- K1 La1 Si1 [P$\bar{1}$, #2]: ML-r²SCAN Drude plasma frequency 0.59 eV